Surrogate-model predictions

ML-estimated r2SCAN+rVV10 run on Pm-3n V3Ge(100) on Pbcn V2C(111) finished: work of separation = 4.69 J/m²
ML-estimated r2SCAN+rVV10 run on hexagonal Mg(0001)/orthorhombic FeAl3Si2(110) finished: work of separation = 1.66 J/m²